Surrogate-model predictions

## monoclinic ZrO₂, interstitial vanadium diffusion, q=+2
ML-estimated HSE06 hybrid DFT results
migration barrier: 2.61 eV

## YOF (R-3m), Br migration by the interstitial mechanism, rhombohedral, charge +1
ML-estimated r2SCAN results
hopping barrier for long-range diffusion: 1.28 eV

## Ti (P63/mmc), K migration by the vacancy mechanism, hcp, on Ti's site, paired with a vacancy of Ti
ML-r2SCAN results
migration enthalpy: 1.36 eV

## zinc-blende ZnSe, 0 state of C_i
ML-estimated r2SCAN results
energy barrier for diffusion (excluding formation): 0.97 eV

## Y3Al5O12, +1 state of Ni atom at an interstitial site, garnet
surrogate r2SCAN results
hopping barrier for long-range diffusion: 0.5 eV

## In2O3, Ge on interstitial sites in charge state +2, bixbyite
surrogate r2SCAN results
migration barrier: 1.29 eV

## Sc2O3, interstitially diffusing Mn in charge state 0, bixbyite
ML-HSE06 results
migration barrier: 0.84 eV

## HfSiO4, Ru atom at an interstitial site carrying total charge +4, zircon-type
surrogate r2SCAN results
migration barrier: 1.45 eV